# Surrogate-model predictions (not first-principles results)

ML-HSE run on orthorhombic beryllium fluoride [Pnma], oxygen at the fluorine position (OF) (remark: further charges may be stable) finished: (+/0) level relative to the valence band maximum = 1.98 eV
ML-DD-RSH-CAM run on double perovskite Ba₂InSbO₆, fluorine at the oxygen position (FO) (remark: further charges may be stable) finished: (+/0) level relative to the valence band maximum = 3.80 eV
ML-HSE run on SrBiO2Br [Cmcm], Zr on Bi's site (remark: further charges may be stable) finished: (+/0) level relative to the valence band maximum = 3.38 eV
ML-DD-RSH-CAM run on orthorhombic Ba₂BiInS₅ [Cmc2₁], nitrogen at the sulfur position (NS) (remark: further charges may be stable) finished: (+/0) level relative to the valence band maximum = 0.49 eV
ML-r2SCAN+rVV10 with HSE06 band edges run on tetragonal Ba₂TeSe [P4̄m2], aluminum at the barium position (AlBa) (remark: further charges may be stable) finished: (+/0) level relative to the valence band maximum = 2.04 eV
ML-HSE run on SrCaSn [Pnma], Ir on Sr's site (remark: further charges may be stable) finished: (+/0) level relative to the valence band maximum = 0.14 eV
ML-HSE run on Y3BeAlS7 [P63], Si on Al's site (remark: further charges may be stable) finished: (+/0) level relative to the valence band maximum = 2.70 eV
ML-r2SCAN with HSE06 band edges run on monoclinic indium tantalate [P2/c], tantalum self-interstitial (Taᵢ) (remark: further charges may be stable) finished: (+/0) level relative to the valence band maximum = 4.53 eV
ML-HSE run on monoclinic Ag₂Al₂TeS₃ [C2], titanium at the aluminum position (TiAl) (remark: further charges may be stable) finished: (+/0) level relative to the valence band maximum = 1.07 eV
ML-HSE run on tetragonal Cd₃ZnTe₄ [I4̄2m], cadmium self-interstitial (Cdᵢ) (remark: further charges may be stable) finished: (+/0) level relative to the valence band maximum = 1.49 eV
ML-DD-RSH-CAM run on cubic Cd₃HgTe₄ [P4̄3m], tellurium-on-mercury antisite defect (TeHg) (remark: further charges may be stable) finished: (+/0) level relative to the valence band maximum = 0.50 eV
ML-HSE run on triclinic La₂W₂O₉, zirconium at the lanthanum position (ZrLa) (remark: further charges may be stable) finished: (+/0) level relative to the valence band maximum = 3.72 eV
ML-HSE run on CdZnSe2 [Pna21], F on Se's site (remark: further charges may be stable) finished: (+/0) level relative to the valence band maximum = 1.88 eV
ML-HSE run on rhombohedral palladium dioxide [R3̄m], zinc at the oxygen position (ZnO) (remark: further charges may be stable) finished: (+/0) level relative to the valence band maximum = 1.47 eV
ML-HSE run on orthorhombic BaSi₆N₈ [Imm2], oxygen at the nitrogen position (ON) (remark: further charges may be stable) finished: (+/0) level relative to the valence band maximum = 4.13 eV
ML-r2SCAN with HSE06 band edges run on IrAsS [P213], P on S's site (remark: further charges may be stable) finished: (+/0) level relative to the valence band maximum = 0.27 eV
ML-r2SCAN+rVV10 with HSE06 band edges run on tetragonal InAlSb₂ [P4̄m2], antimony-on-aluminum antisite defect (SbAl) (remark: further charges may be stable) finished: (+/0) level relative to the valence band maximum = 0.70 eV
ML-HSE run on monoclinic Na₃Be₅AlSiO₁₀ [Cm], oxygen vacancy (VO) (remark: further charges may be stable) finished: (+/0) level relative to the valence band maximum = 3.62 eV
ML-r2SCAN with HSE06 band edges run on Sr3Sn2 [P43212], Sn vacancy (remark: further charges may be stable) finished: (+/0) level relative to the valence band maximum = 0.53 eV
ML-r2SCAN with HSE06 band edges run on cubic Mg₆TiO₈ [Fm3̄m], hydrogen in an interstitial position (Hᵢ) (remark: further charges may be stable) finished: (+/0) level relative to the valence band maximum = 4.42 eV
ML-HSE run on RbPaNpO6 [Imma], F on O's site (remark: further charges may be stable) finished: (+/0) level relative to the valence band maximum = 2.16 eV
ML-r2SCAN with HSE06 band edges run on tetragonal tricadmium silicate [P4/nmm], oxygen vacancy (VO) (remark: further charges may be stable) finished: (+/0) level relative to the valence band maximum = 2.40 eV
ML-HSE run on orthorhombic LiZn₂AlS₄ [Pmn2₁], ruthenium at the lithium position (RuLi) (remark: further charges may be stable) finished: (+/0) level relative to the valence band maximum = 2.02 eV
ML-HSE run on orthorhombic Ba₂Al₆O₁₁ [Pnnm], aluminum self-interstitial (Alᵢ) (remark: further charges may be stable) finished: (+/0) level relative to the valence band maximum = 5.53 eV